1. hexagonal In₆Y₂La [P6/mmm]: ML-DFT-r2SCAN shear modulus 32.3 GPa
2. hexagonal CuTi₅Sb₃ [P6₃/mcm]: ML-r²SCAN+rVV10 predicted band gap 0.00 eV
3. Y₂C(0001) (R3̄m) deposited on YSi₂(001) (I4₁/amd), coincidence cell 2: ML-r²SCAN+rVV10 (remark: this method failed a lab check) work of separation 2.65 J/m²
4. CaI₂(0001) (P3̄m1) deposited on CaMg₂N₂(101̄1) (P3̄m1): ML-r²SCAN+rVV10 (remark: this method failed a lab check) work of separation 0.22 J/m²